These calculated values have been blurred a little, so none is exact

Q: What does approximate HSE06 hybrid DFT give for Ge on Al's site next to Zr on Al's site in wurtzite AlN in P63mc (remark: the host may rearrange around Ge_Al–Zr_Al(-2))?
A: The transition level ε(−1/−2) measured from the VBM is 4.98 eV.